# Output of a DFT surrogate for possibly hypothetical materials

Crystal; Symmetry; Case; Method; Result
Ba9Ra6Zn5Sb6As4O45; P-3m1, trigonal; -; ML-r²SCAN; stabilisation energy of the hole polaron 260 meV
Sr2NiIn3Ge4; Pm; -; ML-r²SCAN; bulk modulus −V(∂P/∂V) 55 GPa
Mg6Sb3P; P21/c, monoclinic; -; ML-HSE; estimated min. direct gap (incl. SOC) 1.30 eV
Al3Ni5B2O14; R-3m, rhombohedral; -; ML-r2SCAN+U; spectral extent of optical hyperbolicity 0.002 eV
Au2CuMg4; R-3m, rhombohedral; -; ML-r²SCAN; spectral extent of optical hyperbolicity 0.000 eV
CaSc4Ni5; P4/mmm, tetragonal; -; ML-r²SCAN; reflection dip wavelength λ_dip 484 nm
MgZr2In3; Cmmm; -; ML-r²SCAN; bare Drude plasma energy 4.21 eV
Pd5Sr4Pt; P4/mmm, tetragonal; -; ML-r²SCAN; imaginary part of the interband dielectric function at 1 eV 30.4
BaSr2Au6F24; I422, tetragonal; -; ML-r²SCAN; hole effective mass along the c axis 10.5 mₑ
IrZnCu3; P21/m, monoclinic; -; ML-r²SCAN; net spin moment 0.001 μB/atom
TiWAlRh; F-43m, cubic; -; ML-r²SCAN; ratio of absorption cross-section to particle volume for a small sphere suspended in water at wavelengths of 400 to 700 nm 9.2 μm²/μm³
La3YCo; C2/m, monoclinic; -; ML-r²SCAN; net spin moment 0.003 μB/atom
Rh5Ge3; P6/mmm, hexagonal; -; ML-r²SCAN; reflectance at 633 nm 55.5 %
CoNi3Ge4; P42/m, tetragonal; neutral Va_Ni defect, μ_Ni at the Ni-rich limit; ML-r²SCAN; change in total magnetization -0.01 Bohr magnetons
MgZrF6; R-3, rhombohedral; -; ML-r²SCAN; electron DOS effective mass 25.0 mₑ
Na3CrAs3; Cc, monoclinic; -; ML-r²SCAN; estimated change in band gap per unit volumetric strain 0.10 eV